Approximate values from a learned model.

When the β-(Al<sub>x</sub>Ga<sub>1−x</sub>)<sub>2</sub>O<sub>3</sub> (x = 0.75)–β-Al<sub>1.25</sub>In<sub>0.25</sub>Ga<sub>0.5</sub>O<sub>3</sub> heterointerface on β-Al<sub>0.5</sub>In<sub>0.5</sub>GaO<sub>3</sub>(001) is calculated with an ML model of a dielectric-dependent hybrid with spin–orbit coupling (remark: this method failed a lab check), the barrier height for electrons going from the first layer to the second layer is -0.54 eV.